| Formula | Space group | Case | Method | Remark | Result |
|---|---|---|---|---|---|
| Gd3YTa12O36 | Cm | temperature: 300 | ML-DFT (r2SCAN) | - | directionally averaged lattice thermal conductivity κl at 300 K for a monoisotopic composition (Peierls–Boltzmann equation, r2SCAN) 2.95 W/mK |
| LiBiO₃ | Pnma, no. 62 | - | ML-DFT (r2SCAN) | - | high-frequency dielectric constant ε∞ (r2SCAN) 5.84 |
| LaAu₂Si₂ | I4/mmm, no. 139 | (110) surface plane | ML-DFT (r2SCAN) | - | electron work function 3.94 eV |
| RbBa₃Ga₅Se₁₀Br₂ | P1, no. 1 | - | ML-r2SCAN+rVV10 | - | heat of formation -1.41 eV atom⁻¹ |
| RbSr₂NCl₂ | P-3m1, no. 164 | - | ML-r2SCAN+rVV10 | - | compression modulus 38.9 GPa |
| Ca₂AcLaCu₄S₇ | P2₁, no. 4 | - | ML-DFT (r2SCAN) | - | electron effective mass 0.83 m_e |
| Co₁₃Ge₂ | C2/m, no. 12 | (22-3) surface plane | ML-DFT (r2SCAN) | - | E_surf 1.99 J/m^2 |
| B₂CuSbO₆ | P2₁/c, no. 14 | Ga_Sb, at the chemical potential limit most favorable to the defect | ML-r2SCAN with HSE06 band edges | further charges may be stable | defect formation energy E^f for a mid-gap Fermi level 0.51 eV |
| NH₄Gd(SeO₄)₂ | P2₁/c, no. 14 | - | ML-hybrid DFT (HSE06) | - | predicted band gap Eg 5.86 eV |
| amorphous SiO2/HfO2 with an oxide layer of V, at 10.9×10¹⁴ cations/cm² | - | - | ML-DFT (r2SCAN) | a learned potential made the glass; this method failed a lab check; the HfO2 is largely crystalline | ΔVt -0.233 V |
| LaAlPPd₃O₇ | P1, no. 1 | - | ML-DFT (r2SCAN) | - | compression modulus 113 GPa |
| Zr₂MoO₄(AsO₄)₂ | Pbcn, no. 60 | (100) surface plane, from the bulk band edges | ML-hybrid DFT (HSE06) | - | valence band maximum below the vacuum level 9.24 eV |
| Fe₄CoGa₂As | I4/mcm, no. 140 | (001) surface plane | ML-DFT (r2SCAN) | - | electron work function 4.45 eV |
| FrAsO₂ | C2/c, no. 15 | neutral Vac_O, O-rich | ML-DFT (r2SCAN) | - | E_f 3.28 eV |
| glassy Si–Al–La–O (19.2 at.% Si, 11.6 at.% Al, 5.4 at.% La and 63.8 at.% O) | - | - | ML-hybrid DFT (HSE06) | a learned potential made the glass | predicted Eg (with band tails) 5.64 eV |
| GaP (110) (F-43m)/ZrO₂ (110) (Fm-3m) | - | - | ML-r2SCAN+rVV10 with HSE06 band edges | - | Ev(film) - Ev(substrate) 2.94 eV |
| amorphous Ge14Se43Te43 | - | - | ML-r2SCAN with HSE06's shift | a learned potential made the glass; this method failed a lab check | predicted E_Tauc 0.92 eV |
| film of Li (110) on Ti-terminated 211 MAX-structured Ti₂GaC (0001) | - | - | ML-r2SCAN+rVV10 | this method failed a lab check | interfacial cleavage energy 2.13 J/m^2 |
| Mg5Te4Se | P3m1 | - | ML-r2SCAN and r2SCAN+rVV10 | - | total (electronic + ionic) dielectric constant 7.2 |
| Mn₃AsN | P-4m2, no. 115 | - | ML-DFT (r2SCAN) | - | plasma frequency 1.95 eV |
| amorphous As oxynitride with 23% N | - | - | an ML model of a learned potential | - | volumetric mass density 3.94 g/cm^3 |
| ZnGeO₃ (0001) (R-3)/ZnO (11-20) (P6₃mc) | - | - | ML-r2SCAN+rVV10 with HSE06 band edges | - | Ev(film) - Ev(substrate) -0.97 eV |
| C₁₂H₁₂N₂Sc₆ | P-1, no. 2 | - | ML-r2SCAN+rVV10 | - | electron effective mass 2.45 m_e |
| amorphous Al89Lu11 oxynitride with 50% N | - | - | ML-DFT (r2SCAN) | a learned potential made the glass | low-frequency dielectric constant 10.5 |
| LaAl₄CrB₆Rh₁₀ | P2, no. 3 | - | ML-DFT (r2SCAN) | - | predicted band gap Eg 0.00 eV |
| Al0.0625Ga0.9375Sb/MgS on GaAs(110) | - | - | ML-HSE06 + SOC | this method failed a lab check | Ev(first layer) - Ev(second layer) 2.54 eV |
| Ga2CrO6 | C2/c | (20-1) surface, from the bulk band edges | ML-hybrid DFT (HSE06) | - | valence band maximum below the vacuum level 9.21 eV |
| amorphous Sb26S74 | - | - | ML-hybrid DFT (HSE06) | a learned potential made the glass | predicted energy gap excluding band tails 1.94 eV |
| interface of In₀.₆₂₅Ga₀.₃₇₅As with Zn₀.₁₈₇₅Mg₀.₈₁₂₅S₀.₃₁₂₅Se₀.₆₈₇₅, (001) orientation, at the in-plane lattice constant of GaAs | - | - | ML-HSE06 + SOC | this method failed a lab check | Ev(first layer) - Ev(second layer) 1.91 eV |
| AlSnAsO₆ | P4₂nm, no. 102 | - | ML-hybrid DFT (HSE06) | - | high-frequency relative permittivity 3.71 |
| Cu₉Te₂₀Rh₆ | P6/mmm, no. 191 | single Cu ↔ Te site swap, charge: 0 | ML-DFT (r2SCAN) | - | antisite pair formation energy (nearby sites) 2.01 eV |
| Al₂GeS₄ | P6₃/mmc, no. 194 | (10-10) surface plane, from the bulk band edges | ML-hybrid DFT (HSE06) | - | valence band maximum below the vacuum level 5.81 eV |